In place of calculations or measurements, all entries below give a machine-learned model's estimate of what the named method would yield. Some random noise has been added.

[surrogate r2SCAN] The dopant segregation energy for the C interstitial at the boundary between Si(111) and a film of MoAl5 (remark: an idealized interface) is -3.8 eV.
Q: What is the surrogate r2SCAN+rVV10 relaxed work of separation (cost per unit area of detaching the film, with the impurity on the more favourable face) for an interface holding B at a dose of 9.7e14 cm^-2 between NiAl(110) and Co2Si-type Ni2Si(210) (remark: this method has passed no lab check, and failed one on pairs that react)? A: 2.83 J/m².
According to surrogate HSE06, the association energy (energy released on pairing, with all species neutral) for the W-on-Ge substitution and Hf on a host lattice site in adjacent positions in the germanium lattice equals about 1.4 eV.
Next is a single Al interstitial at the interface of PtGe2 on Ge(001) (remark: an idealized interface), where surrogate r2SCAN puts the segregation energy (energy change on moving the dopant from inside the semiconductor to its most stable interface site) at about -3.7 eV.
Within surrogate HSE06, the binding energy (cost of moving the two defects far apart, all species neutral) for germanium with Zr substituting for Ge sitting right next to the F_i defect comes to 2.1 eV.
With exchange and correlation described by surrogate r2SCAN+rVV10, the relaxed interfacial work of separation for a film of CuAu(101) on Ni2Si(210) (Co2Si structure) with F at 9.7 atoms per nm² at the interface (remark: this method has passed no lab check, and failed one on pairs that react) is 0.8 J/m².
For a system consisting of Rh(111) bonded to rutile-type TiO2(110) with B at a coverage of 0.33 ML in between (remark: not checked against measurements), the surrogate r2SCAN work of separation (relaxed separated slabs minus the joined interface, per unit area, with the impurity on its preferred side) is 1.9 J/m².
With exchange and correlation described by surrogate r2SCAN, the interfacial work of separation for W(110) bonded to rutile-type IrO2(100) with an amount of F equivalent to 0.42 ML in between (remark: not checked against measurements) is 2.8 J/m².
Question: For the NiGa/SiGe(001) interface with an interstitial Co atom (remark: an idealized interface), what is the interfacial dopant segregation energy in surrogate r2SCAN? Answer: -1.76 eV.
The surrogate HSE06 value of the complex binding energy (sum of the two neutral formation energies minus that of the neutral pair) for a complex of N substituting for O and the Ni interstitial at nearest-neighbour separation in θ-Al2O3 is 4.3 eV.
Density functional theory with surrogate r2SCAN puts the segregation energy (negative when the best interface site is more stable than a site inside the semiconductor) for one Mo atom in an interstitial position placed at the Mg-on-Si(111) interface (remark: an idealized interface) at -1.24 eV.
At the surrogate HSE06 level, the binding energy (drop in energy from two distant neutral defects to one neutral pair) for substitutional As on the N site in the first coordination shell of the Fe interstitial in Si3N4 is 0.6 eV.
The surrogate HSE06 number for the pair dissociation energy (energy needed to split the neutral pair into isolated neutral defects) of an interstitial Sc atom paired with the Te_O substitutional defect at nearest-neighbour distance in InGaZnO4 (P2/m) is 0.10 eV.
For the Yb/Si(001) interface with an extra O atom between lattice sites (remark: an idealized interface), the segregation energy per dopant atom at the surrogate r2SCAN level of theory is -1.5 eV.
The surrogate r2SCAN functional places the relaxed separation work (lower of the values for leaving the impurity on the film or on the substrate) for rutile-type IrO2(100) coated with Rh(001), with Al at 10.6 atoms per nm² at the boundary (remark: not checked against measurements) at about 3.1 J/m².
If surrogate r2SCAN is used for an interface between MoN (rock salt) and Si(110) containing interstitial Cr (remark: an idealized interface), the resulting energy of segregation (dopant at the optimal interface site minus dopant in the semiconductor) is -1.1 eV.
Note on Na at an interstitial site paired with one F atom in place of a host As atom at nearest-neighbour distance in zinc-blende GaAs: neutral binding energy (referenced to the two isolated neutral defects, positive if pairing is favoured) with surrogate HSE06 is 1.44 eV.
